Neural-network predictions

We ran ML-DFT (r2SCAN) on Sn₄V₈Y₁₅Zr₅ in P31m and found that its reflectance at 450 nm is 50.7 %.

We ran ML-DFT (r2SCAN) on Ba2In6Si3W7Au3 in Immm and found that its reflectance at 450 nm is 50.8 %.

When Ag₃AsSn₆ in P3 is calculated with ML-DFT (r2SCAN), the reflectance at 450 nm is 70.2 %.

When As₅Ni₂Pd₃Pt₄Ti₁₀ in P3m1 is calculated with ML-DFT (r2SCAN), the reflectance at 450 nm is 50.3 %.

When BaIrMg₃ in Pm3̄m is calculated with ML-DFT (r2SCAN), the reflectance at 450 nm is 43.3 %.

When Al₃IrRh₂Zn₃ in P6̄2m is calculated with ML-DFT (r2SCAN), the reflectance at 450 nm is 45.4 %.

When MgPt₂Sc₃ in Pmc2₁ is calculated with ML-DFT (r2SCAN), the reflectance at 450 nm is 41.4 %.

When CuZn₃ in Pmm2 is calculated with ML-DFT (r2SCAN), the reflectance at 450 nm is 72.9 %.

We ran ML-r2SCAN+rVV10 on Ba₂CS in P2₁/m and found that its reflectance at 450 nm is 16.2 %.

We ran ML-DFT (r2SCAN) on CaCo₆Si in P4/mmm and found that its reflectance at 450 nm is 55.2 %.

We ran ML-DFT (r2SCAN) on Ag₃Ba₂BiZn₄ in P4̄m2 and found that its reflectance at 450 nm is 59.5 %.

We ran ML-DFT (r2SCAN) on Co₃Ir₂Ru₂Tc₂Ti₃ in Cmmm and found that its reflectance at 450 nm is 62.7 %.

We ran ML-DFT (r2SCAN) on CaMgPt in Pnma and found that its reflectance at 450 nm is 50.1 %.

When MnIn2Fe5Sn5 in P3m1 is calculated with ML-DFT (r2SCAN), the reflectance at 450 nm is 52.7 %.

We ran ML-DFT (r2SCAN) on CCo₂NiY in P4/mmm and found that its reflectance at 450 nm is 43.3 %.

We ran ML-r2SCAN+rVV10 on CTa₆Te₅ in C2/m and found that its reflectance at 450 nm is 41.1 %.